Values estimated by a neural network (not simulated directly):

When a (10-14)-oriented YKS2 surface (space group R-3m, no. 166) is calculated with ML-r2SCAN+rVV10, the ionization potential is 5.03 eV.